Estimates, from a fitted model

For each compound: ML-estimated volume per atom V₀ [Å³]; ML-estimated modulus of elasticity [GPa]; ML-estimated heat of formation [eV/atom]
Cr<sub>2</sub>Sb: 16.31 114 -0.03
Lu2MoO6: 12.31 155 -3.1
LiCaVO4: 12.78 95 -2.8
Bi<sub>6</sub>O<sub>39</sub>W<sub>10</sub>: 13.69 102 -1.9
BaAu2Br8 (I-4): 32.5 14.3 -0.8
Ce3As4: 25.1 104 -1.4
B<sub>3</sub>AsO<sub>6</sub>: 11.32 62 -2.3
V<sub>2</sub>TeI: 23.9 54 -0.53
NiH<sub>8</sub>O<sub>4</sub>F<sub>2</sub>: 7.93 51 -1.3
Ga10H22C17: 12.29 20.6 0.01
C4H9PbNO6: 9.79 25.6 -0.70
CeCo2O4: 11.91 144 -2.3
Cs3NbO4: 24.8 26.5 -2.4
GdMnSe<sub>2</sub>ClO<sub>6</sub>: 15.69 63 -1.9
Fe<sub>3</sub>Ir: 12.90 205 -0.07
CaHgAu<sub>3</sub> (Pa-3): 19.95 67 -0.47
Ba3B7BrO13: 13.21 81 -2.9
CeAs<sub>2</sub>H<sub>2</sub>O<sub>6</sub>: 13.51 58 -1.9
RbTaBi<sub>6</sub>Te<sub>12</sub>: 33.7 41.6 -0.31
NdPPbO5: 13.87 106 -2.8
K<sub>2</sub>ClF: 24.7 31.1 -2.6
RbAgNbOF<sub>5</sub>: 15.98 36.2 -2.7
MgBiO: 18.66 72 -1.6
Y<sub>2</sub>H<sub>4</sub>Ge<sub>2</sub>As<sub>2</sub>O<sub>9</sub>F<sub>2</sub>: 12.12 84 -2.1